ML-r2SCAN+rVV10 predicts that the ZrNCl monolayer/In (001) interface has an unrelaxed work of adhesion of 0.29 J/m^2.
an ML model of a dielectric-dependent hybrid + spin-orbit coupling gives β-Al0.75In0.25GaO3/β-Al1.25Ga0.75O3 on β-AlGaO3(010) (remark: this method failed a lab check) a conduction-band edge of β-Al1.25Ga0.75O3 above that of β-Al0.75In0.25GaO3 of 0.89 eV.